Task: estimate the ML-r2SCAN result for BaCa2Ag2Al7 (No. 166).
Answer: formation energy -0.31 eV/atom

Task: estimate the ML-HSE06 with spin–orbit coupling result for the junction between Zn0.625Cd0.375S0.125Se0.875 and Si0.875Sn0.125, (001) orientation, at the in-plane lattice constant of GaAs (remark: this method failed a lab check).
Answer: electron barrier from the first layer into the second -0.02 eV

Q: What does ML-r2SCAN give for AsIO5 (No. 9)?
A: The electronic permittivity by r2SCAN is 4.02.

Q: What does ML-HSE06 with spin–orbit coupling give for the junction between In0.375Al0.625As and In0.3125Al0.6875P, (001) orientation, at the in-plane lattice constant of GaAs (remark: this method failed a lab check)?
A: The electron barrier from the first layer into the second is -0.26 eV.

Task: estimate the ML-r2SCAN result for Pu3Hf2Sc3Ag4 (I-4m2).
Answer: shear modulus 30.8 GPa

Q: What does ML-r2SCAN give for a-ZrO2 with a crystalline Ru3Tc overlayer (remark: a learned potential made the glass)?
A: The unrelaxed work of separation is 1.92 J/m².

Task: estimate the ML-r²SCAN+rVV10 result for AcH2(111) (Fm-3m) grown on Co2MnAl(111) (Fm-3m) (remark: this method failed a lab check).
Answer: work of separation 2.58 J/m²

Q: What does ML-r2SCAN give for SrPbZnWO6 (No. 82)?
A: The mean linear thermal expansion at 300 K is 12.1 ppm/K.